ML-r2SCAN+rVV10 predicts that the AgMg (110)/FeB-structured TiSi (210) interface (remark: this method failed a lab check) has a work of separation of 1.96 J/m².

ML-r2SCAN+rVV10 gives the Ru (0001)/TaN-terminated ε-Fe2N-structured Ta₂N (10−11) interface (remark: this method failed a lab check) a work of separation of 3.71 J/m².

ML-r2SCAN+rVV10 gives the Tl (0001)/zircon-structured ZrSiO₄ (101) interface (remark: this method failed a lab check) a work of separation of 0.70 J/m².

ML-r2SCAN+rVV10 gives the Nb (110)/CrB-structured VB (111) interface (remark: this method failed a lab check) a work of separation of 5.00 J/m².